According to ML-r²SCAN, the BaGe3O4 (10-10) surface [P-62c, No. 190] has a specific surface energy of 0.38 J/m^2.
According to ML-r²SCAN, the SrRh2In2N (20-1) surface [C2/m, No. 12] has a specific surface energy of 0.97 J/m^2.
According to ML-r²SCAN, the Ti3V13Pd3W (100) surface [P-43m, No. 215] has a specific surface energy of 2.70 J/m^2.
At the ML-r²SCAN level, the CsRb2YF6 (131) surface [C2/m, No. 12] shows a specific surface energy of 0.25 J/m^2.